Machine-learning estimates, not calculations

According to ML-predicted HSE, Ni on Ga's site next to Sc on Ga's site in zinc-blende GaAs [F-43m] (remark: shallow levels aren't counted) has an Ec − ε(0/-1) of 1.16 eV.
At the estimated HSE level, W on Hf's site next to a vacancy of Hf in HfZrO4 [Pc] (an ordered alloy) (remark: shallow levels aren't counted) shows an Ec − ε(+2/+1) of 4.54 eV.
At the estimated HSE level, the Na_i-K_Si associate in 4H-silicon carbide [No. 186] (remark: shallow levels aren't counted) shows an Ec − ε(0/-1) of 1.83 eV.
At the ML-estimated HSE level, the Re_Zr-Ca_Zr associate in monoclinic zirconium dioxide [No. 14] (remark: shallow levels aren't counted) shows an Ec − ε(+1/0) of 2.63 eV.
According to estimated HSE, the I_O-Cu_Hf associate in baddeleyite-type hafnia (remark: shallow levels aren't counted) has an Ec − ε(+6/+4) of 5.17 eV.
According to ML-HSE, substitutional vanadium on the germanium site complexed with substitutional antimony on the silicon site in zincblende Si0.5Ge0.5 (alloy in an ordered configuration) (remark: shallow levels aren't counted) has an Ec − ε(+2/0) of 0.97 eV.
According to surrogate HSE, the V_O-Ag_Sc associate in cubic scandia (remark: shallow levels aren't counted) has an Ec − ε(-1/-2) of 1.25 eV.
According to surrogate HSE, O on N's site next to S on O's site in Si2N2O [Cmc21] (remark: shallow levels aren't counted) has an Ec − ε(+1/-1) of 2.3 eV.